# Values estimated by a neural network for materials that may not exist (not simulated directly)

crystal; space group; system; functional; specific surface energy [J/m^2]
monoclinic Mg2Cr4Cu3Bi3O16; P21; (100) surface plane; ML-r2SCAN; 1.04
HfRhPtCu; Pmmm; (001) surface; ML-r2SCAN; 2.27
TmBiTe3; R3m; (0001) surface; ML-r2SCAN+U+rVV10; 0.15
Li3Y5S8; R-3m; (01-12) surface; ML-r2SCAN+rVV10; 0.74
monoclinic CaZrGeO5; C2/c; (010) surface plane; ML-r2SCAN; 1.09
monoclinic Na3BiCl6; P21/c; (10-1) surface plane; ML-r2SCAN; 0.21
tetragonal MgInGaS4; P4122; (001) surface plane; ML-r2SCAN+rVV10; 0.63
Sc4NbV3Ir8Sb8; C2; (100) surface; ML-r2SCAN; 1.66